Surrogate-model predictions

compound & functional & remark & work of interfacial separation [J/m^2] \\
\hline
Pd2B (110)/BaS (100) & ML-predicted r2SCAN+rVV10 & this method failed a lab check: work of separation & 1.12 \\
Ti3Se4 (10-10)/zinc-blende BN (110) & ML-predicted r2SCAN+rVV10 & this method failed a lab check: work of separation & 1.25 \\
Ru7B3 (10-10)/Sr3SiO (010) & ML-predicted r2SCAN+rVV10 & this method failed a lab check: work of separation & 2.39 \\
Cmcm Y3Ge4(001) on P63/mmc Tc(10-10) & ML-predicted r2SCAN+rVV10 & - & 3.14 \\
Ti3AlN (110)/NdS (100) & ML-predicted r2SCAN+rVV10 & - & 2.41 \\
V2B3 (010)/Au (100) & ML-predicted r2SCAN+rVV10 & - & 4.43 \\
Mo5Si3 (100)/BaCl2 (100) & ML-predicted r2SCAN+rVV10 & this method failed a lab check: work of separation & 1 \\
Ge (100)/RbGeI3 (110) & ML-predicted r2SCAN+rVV10 & - & 0.56 \\